At the ML-r2SCAN+rVV10 level, Tl(0001) on BaO-ended BaTiO3(001) (cubic perovskite structure) (remark: this method failed a lab check) shows a work of separation of 0.43 J/m^2.
At the ML-r2SCAN+rVV10 level, an Ir(111) coating on NaTaO3(010) (remark: this method failed a lab check) shows a work of separation of 0.68 J/m^2.
According to ML-r2SCAN+rVV10, an Au(111) coating on Li3PO4(010) (remark: this method failed a lab check) has a work of separation of 0.54 J/m^2.
According to ML-r2SCAN+rVV10, a CuPd(110) coating on TiO2-terminated BaTiO3(001) (remark: this method failed a lab check) has a work of separation of 1.48 J/m^2.
According to ML-r2SCAN+rVV10, NiAl(110) on NbC(001) (rock salt structure) (remark: this method failed a lab check) has a work of separation of 2.18 J/m^2.
At the ML-r2SCAN+rVV10 level, a Sb(0001) coating on Al-terminated Ti2AlN(0001) (remark: this method failed a lab check) shows a work of separation of 0.83 J/m^2.
At the ML-r2SCAN+rVV10 level, an Ag(001) coating on Al2SiO5(101) (remark: this method failed a lab check) shows a work of separation of 0.60 J/m^2.
According to ML-r2SCAN+rVV10, an Ag(001) coating on MgSiN2(100) (remark: this method failed a lab check) has a work of separation of 1.32 J/m^2.
At the ML-r2SCAN+rVV10 level, Mo(110) on SrO(001) (rock salt structure) (remark: this method failed a lab check) shows a work of separation of 1.10 J/m^2.
At the ML-r2SCAN+rVV10 level, Al3Sc(111) on CoSi(001) (FeSi structure) (remark: this method failed a lab check) shows a work of separation of 2.91 J/m^2.
According to ML-r2SCAN+rVV10, an In(101) coating on Pt2Si(101) (remark: this method failed a lab check) has a work of separation of 2.09 J/m^2.
At the ML-r2SCAN+rVV10 level, Ni(001) on B-ended Mo2B(001) (CuAl2 structure) (remark: this method failed a lab check) shows a work of separation of 4.93 J/m^2.
According to ML-r2SCAN+rVV10, a Cr(110) coating on MoSi2(001) (remark: this method failed a lab check) has a work of separation of 4.22 J/m^2.
At the ML-r2SCAN+rVV10 level, a Sb(0001) coating on CeO2(111) (remark: this method failed a lab check) shows a work of separation of 0.36 J/m^2.
According to ML-r2SCAN+rVV10, Co(0001) on WB(112) (α-MoB structure) (remark: this method failed a lab check) has a work of separation of 4.37 J/m^2.
At the ML-r2SCAN+rVV10 level, a Zn(0001) coating on SrMoO3(110) (remark: this method failed a lab check) shows a work of separation of 0.99 J/m^2.